1. monoclinic Ge4SiO4TeS5 (space group C2): ML-r2SCAN bulk elastic modulus 16 GPa
2. monoclinic YHf4N6 (space group C2/m): ML-r2SCAN bulk elastic modulus 211 GPa
3. trigonal Ni3AuN (space group P-3m1): ML-r2SCAN bulk elastic modulus 208 GPa
4. orthorhombic Nb3Co6Ni12B7 (space group Immm): ML-r2SCAN bulk elastic modulus 253 GPa
5. AcMnN2 (space group I-42d): ML-r2SCAN bulk elastic modulus 125 GPa
6. monoclinic ordered Ba0.5Sr1.5Sb (space group Pm): ML-r2SCAN bulk elastic modulus 26 GPa
7. tetragonal LiAl4ZnFe2Ni10 (space group P4/mmm): ML-r2SCAN bulk elastic modulus 172 GPa
8. Li2CaLa2Ta2SiO12 (space group I41/acd): ML-r2SCAN bulk elastic modulus 127 GPa